Estimated by a model fitted to DFT

With surrogate r2SCAN+rVV10, we obtain for a SrRuO₃ (010)/BaNbO₃ (110) junction a work of separation (WoS) of 2.17 J/m^2.
Calculations on a NbIr (110)/Nb₃Ge (110) junction with surrogate r2SCAN+rVV10 yield a work of separation (WoS) of 5.05 J/m^2.